RbCoInF6 [C2/c, #15]
functional: ML-r²SCAN+U
formation energy from the elements: -2.72 eV per atom

amorphous Mg38Si33La29 oxynitride with 26% N
functional: an ML model of a learned potential
mass density: 4.22 g cm⁻³

ErBi contact on GaN(000-1)
functional: ML-r²SCAN with HSE06 band edges
remark: this method failed a lab check; 4f levels left out
electron barrier height: 0.32 eV

BeGeAsP [I2_12_12_1, #24]
functional: ML-HSE06 + SOC
CBM effective mass: 0.37 m_e

La2MnO5 (321) surface [I4/m, #87], from the bulk band edges
functional: ML-r2SCAN meta-GGA
ionisation energy: 5.70 eV

Ag2MgPdO4 [P2/m, #10]
functional: ML-r²SCAN+U
predicted band gap Eg: 0.40 eV

RbBaYWO6 (001) surface [P4/nmm, #129]
functional: ML-r²SCAN+D4
surface energy γ: 0.95 J/m²

ordered CsSn0.5Si1.5As3 [C2/c, #15]
functional: ML-r2SCAN meta-GGA
electronic dielectric constant: 8.3

C9H14AgP5S3 [P6_3/m, #176]
functional: ML-r²SCAN+rVV10
predicted band gap Eg: 3.03 eV

Sb2O(RuO4)2 [Pmmn, #59]
functional: ML-HSE06 hybrid DFT
remark: without LO-TO splitting
highest-frequency Γ mode without LO–TO splitting: 856 cm⁻¹

amorphous SiO2/HfO2 with a dipole layer of Te oxide (3.6×10¹⁴ cations/cm²)
functional: ML-r2SCAN meta-GGA
remark: a learned potential made the glass; this method failed a lab check; the HfO2 is largely crystalline
change in threshold voltage: -0.913 V

RuAl(110)/PbF2(111) stack
functional: ML-r²SCAN+rVV10 with HSE06 band edges
electron barrier height: 2.31 eV

Ca2ZrSnO6 [R3, #146]
functional: ML-r2SCAN meta-GGA
electronic dielectric constant: 3.92

YIn11N12 [P3m1, #156]
functional: ML-r2SCAN meta-GGA
K0: 139 GPa

MoSiGe2 [P4_2/mnm, #136]
functional: ML-r2SCAN meta-GGA
predicted band gap Eg: 0.00 eV

W(110)/TaC(110) stack
functional: ML-r²SCAN+rVV10
remark: this method failed a lab check
ideal work of separation: 5.40 J/m²

Cs2PaOCl5 [I4mm]
functional: ML-r²SCAN+rVV10
predicted band gap Eg: 3.51 eV

Nb(110)/VC(110) stack
functional: ML-r²SCAN+rVV10
remark: this method failed a lab check
ideal work of separation: 5.51 J/m²

ordered Si0.5Ge0.5 (111) surface [P2_1/m, #11]
functional: ML-r2SCAN meta-GGA
ionisation energy: 4.88 eV

Cu(111)/ZnAl2O4(001) stack
functional: ML-r²SCAN+rVV10 with HSE06 band edges
electron barrier height: 2.64 eV

Gd contact on AlN(0001)
functional: ML-r²SCAN with HSE06 band edges
remark: this method failed a lab check; 4f levels left out
electron barrier height: 1.97 eV

rhombohedral InF3(01-12) on cubic PbSe(110)
functional: ML-r²SCAN+rVV10
remark: this method failed a lab check
ideal work of separation: 0.63 J/m²

CuAl2Pd2O7F2 [Pnma, #62]
functional: ML-r2SCAN meta-GGA
remark: without LO-TO splitting
highest-frequency Γ mode without LO–TO splitting: 784 cm⁻¹

Sn2ThS6 [C2/m, #12]
functional: ML-r²SCAN+rVV10
G: 18.5 GPa